Estimated by a model fitted to DFT

Q: What does surrogate r2SCAN+rVV10 give for the Sc(0001)–Fe2P-structured Pd2Si(10−11) interface (remark: this method has passed no lab check, and failed one on pairs that react)?
A: The ideal work of separation is 3.7 J/m^2.

Task: estimate the surrogate r2SCAN+rVV10 result for P63/mmc Ti2AlC(0001) on Pnma MoGe2(100).
Answer: ideal work of separation 4.3 J/m^2

Q: What does surrogate r2SCAN+rVV10 give for SiO2(110) (I-42d)/CdUO4(010)?
A: The ideal work of separation is 1.9 J/m^2.

Q: What does surrogate r2SCAN+rVV10 give for TiN(001) on C(110) (diamond structure) (remark: this method failed its lab check)?
A: The ideal work of separation is 2.8 J/m^2.

Task: estimate the surrogate r2SCAN+rVV10 result for BaPdS2(110)/LiRhO2(10-14).
Answer: ideal work of separation 1.1 J/m^2

Task: estimate the surrogate r2SCAN+rVV10 result for Fm-3m Rh(100) on P63/mmc Pm(0001).
Answer: ideal work of separation 4.5 J/m^2

Task: estimate the surrogate r2SCAN+rVV10 result for W2C(010)/TmMg(110).
Answer: ideal work of separation 3.9 J/m^2

Task: estimate the surrogate r2SCAN+rVV10 result for Mg(10-11)/Pd2Ge(11-21).
Answer: ideal work of separation 2.3 J/m^2

Task: estimate the surrogate r2SCAN+rVV10 result for CoSi2(111)/YNi2(111).
Answer: ideal work of separation 3.7 J/m^2

Task: estimate the surrogate r2SCAN+rVV10 result for Ir(001) on LaOCl(001) (matlockite structure) (remark: this method failed a lab check: a work of adhesion's change between two substrates).
Answer: ideal work of separation 0.8 J/m^2

Task: estimate the surrogate r2SCAN+rVV10 result for Cmcm YGe3(010) on P-3m1 Sm2O2S(0001) (remark: this method failed a lab check: work of separation).
Answer: ideal work of separation 1.6 J/m^2

Q: What does surrogate r2SCAN+rVV10 give for PdCoO2(01-15)/Sb(0001)?
A: The ideal work of separation is 1.8 J/m^2.

Task: estimate the surrogate r2SCAN+rVV10 result for CdP2(100)/Cu2CdSnTe4(101).
Answer: ideal work of separation 0.8 J/m^2

Q: What does surrogate r2SCAN+rVV10 give for Cmc21 Bi2GeO5(100) on P63mc GaN(11-20)?
A: The ideal work of separation is 2.7 J/m^2.

Task: estimate the surrogate r2SCAN+rVV10 result for Pt(110)/BiAlO3(11-20) (remark: this method failed a lab check: work of separation).
Answer: ideal work of separation 1.9 J/m^2

Task: estimate the surrogate r2SCAN+rVV10 result for Fd-3m TiW(100) [bcc (100)] on I4/mmm In(110).
Answer: ideal work of separation 3 J/m^2